Compound  Symmetry  Theory  High-frequency dielectric constant ε∞
tetragonal CsPbFeF6  I4mm  ML-PBE0  2.51